Estimates for ideal, clean interfaces

We ran ML-estimated r²SCAN+rVV10 on a cesium(110) [Im$\bar{3}$m]/yttrium monosilicide (010) [Cmcm] stack and found that its work of separation is 0.4 J/m^2.
We ran ML-estimated r²SCAN+rVV10 on Fm-3m NiSi2(111) on P-3m1 ZrTe2(0001) and found that its work of separation is 0.6 J/m^2.
When the titanium disilicide (111) (C54 structure)–rhenium(0001) interface is calculated with ML-estimated r²SCAN+rVV10 (remark: this method has passed no lab check, and failed one on pairs that react), the work of separation is 3.9 J/m^2.
We ran ML-estimated r²SCAN+rVV10 on C2/m As2Te3(001) on Pnma BaCu2Se2(101) and found that its work of separation is 0.6 J/m^2.